SiO2 [P3_121], V_O center, in the growth that favours it most; ML-r2SCAN with HSE06 band edges (remark: further charges may be stable); ΔH_f (E_F = E_VBM + E_g/2): 1.2 eV
ZnIn5Ga [R3m]; ML-DFT (r2SCAN); shear modulus G: 8 GPa
Li4Ge3 [C2/m], (1 1 -2) slab; ML-DFT (r2SCAN); E_surf: 0.6 J/m2
a-Nb–W–B (55 at.% Nb, 19 at.% W and 26 at.% B); ML-DFT (r2SCAN) (remark: a learned potential made the glass); density: 9.9 g/cm³
BaSrCu2S3 [R3]; ML-DFT (r2SCAN); shear modulus G: 26 GPa
SrBe3S4 [Imm2], (1 7 2) slab; ML-RPBE; ΔE_ads(CO) at the RPBE level: -0.5 eV
MgAl2C2 [P3m1], (11-22) surface; ML-DFT (r2SCAN); ionization potential: 3.9 eV
Sr6La9Mn14Ni21B10 [Cm]; ML-DFT (r2SCAN); free-carrier plasma frequency: 1.3 eV
Zr3Sc28Ti2SbPd6 [Pm]; ML-DFT (r2SCAN); free-carrier plasma frequency: 1.2 eV
KTaO3(110) (cubic perovskite structure)/In(101) interface; ML-r2SCAN+rVV10 (remark: this method failed a lab check); interface separation energy: 0.5 J/m2
TlOH [P2_1]; ML-r2SCAN+U and HSE06; total (electronic + ionic) dielectric constant: 17
Na2ReBr2Cl4 [I4/mmm]; ML-r2SCAN+rVV10; effective hole mass: 2.5 m_0